Approximate values: calculated results with some random noise added.

The table lists the approximate hybrid DFT (HSE06) trap level E_t − E_v (0/-1) for a pair made of a Ti dopant on an Al site and a C dopant on a N site in wurtzite AlN (P6_3mc) as about 4.88 eV.
Note on a pair made of interstitial H and a N dopant on an O site in rhombohedral LaAlO3 (remark: the host may rearrange around N_O–H_i(+2)): trap level E_t − E_v (+2/0) with approximate PBE0 is about 1.59 eV.
Result for a pair made of a W dopant on a Hf site and a Si dopant on a Hf site in ordered Hf0.5Zr0.5O2 (Pc, ordered mixed crystal), approximate PBE0 level, trap level E_t − E_v (+3/+2): about 0.84 eV.
Next is a pair made of interstitial O and Bi at a substitutional site in Ge-I (remark: the host may rearrange around Bi_Ge–O_i(-1)), where approximate hybrid DFT (HSE06) puts the trap level E_t − E_v (+1/-1) at 0.81 eV.
If approximate DFT (r2SCAN) is used for a pair made of a Hf-site vacancy and a Ti dopant on a Hf site in hafnon (HfSiO4) (remark: the host may rearrange around Ti_Hf–v_Hf(+2); the host may rearrange around Ti_Hf–v_Hf(+1)), the resulting trap level E_t − E_v (+2/+1) is about 0.37 eV.
In the approximate DFT (r2SCAN) description of Zn on In's site next to Zn on In's site in bixbyite In2O3 (Ia-3), the trap level E_t − E_v (0/-2) is 0.7 eV.
For a system consisting of Be on Si's site next to Mg on Si's site in 4H-SiC (P63mc), the approximate DFT (r2SCAN) trap level E_t − E_v (-1/-2) is about 1.1 eV.
With exchange and correlation described by approximate PBE0, the trap level E_t − E_v (-1/-2) for a pair made of an O-site vacancy and a La dopant on a Hf site in zircon-type HfSiO4 is about 6.95 eV.
Modelling a pair made of a Mg dopant on a Ga site and a Hf dopant on a Ga site in β-Ga2O3 with approximate DFT (r2SCAN), one finds that the trap level E_t − E_v (+1/0) is about 0.28 eV.
Within the approximate hybrid DFT (HSE06) approximation, the trap level E_t − E_v (+2/+1) for a pair made of interstitial F and a Mg dopant on a Zn site in InGaZnO4 (P2/m, ordered mixed crystal) (remark: Mg_Zn–F_i(+1) can rearrange into a lower defect; Mg_Zn–F_i can rearrange into a lower defect; the host may rearrange around Mg_Zn–F_i(+1)) takes the value -0.48 eV.
System: a pair made of a N interstitial and interstitial H in wurtzite AlN (P6_3mc); functional: approximate PBE0; trap level E_t − E_v (+2/+1): about 0.45 eV.
The approximate hybrid DFT (HSE06) data give the trap level E_t − E_v (0/-1) for a pair made of a Ga-site vacancy and As on the Ga site in zinc-blende GaAs (F-43m) (remark: As_Ga–v_Ga can rearrange into a lower defect) as 0.12 eV.
Modelling interstitial C next to interstitial O in 4H-SiC (P63mc) with approximate hybrid DFT (HSE06), one finds that the trap level E_t − E_v (+2/+1) is 1.37 eV.
For reference, the approximate hybrid DFT (HSE06) trap level E_t − E_v (-1/-2) for a pair made of a N-site vacancy and a Si dopant on a B site in zinc-blende BN is about 4.55 eV.
